Estimates, from a fitted model

# ML-estimated volume per atom [Å³]; ML-estimated formation enthalpy [eV/atom]; ML-estimated highest zone-centre phonon frequency [THz]; ML-estimated bulk modulus [GPa]
Nd3Si4Se10Rh29, 15.63 -0.63 11 160
Mn$_2$ZnH$_{23}$C$_{17}$N$_3$O$_2$, 10.13 -0.16 95 15
SiCdPd$_{11}$As$_2$, 15.09 -0.44 9.1 160
CsLa$_2$Br$_7$, 34.4 -2.32 5.1 19
NbBiPt$_2$, 18.19 -0.49 6.0 160
NiO$_5$SrY$_2$, 13.00 -3.10 23 140
La$_2$CaIrO$_6$, 13.51 -2.86 20 140
Mn5CoH3Cl9O, 19.28 -1.26 32 28